Estimated by a model fitted to DFT

Compound; Functional; Ideal work of separation [J/m2]
orthorhombic Ni2Ge(100) grown on CsCl-type HoHg(110); estimated r2SCAN+rVV10; 2.79
Pm-3m KMgF3(100) on Pnma Sr2Si(001); estimated r2SCAN+rVV10; 0.71
Fm-3m Rh(111) on Pm-3m ErMg(100); estimated r2SCAN+rVV10; 4.37
tetragonal CuAl2(211) grown on cubic TiRu(111); estimated r2SCAN+rVV10; 4.63